# Properties predicted by machine learning for materials that may not exist (not calculations)

When Hf2Au on top of Si(001) is calculated with ML-r²SCAN, the interface energy is 0.41 J m-2.
When Li2LaGa6CuAg (space group F-43m) is calculated with ML-PBEsol+SOC, the intrinsic resistivity at 300 K is 26.5 uOhm cm.
We ran ML-r²SCAN on Ta7B2 (space group Fm-3m, no. 225) and found that its ωp is 3.07 eV.
When a (111)-oriented W4HfSc surface (space group F-43m, no. 216) is calculated with ML-r²SCAN, the work function is 3.12 eV.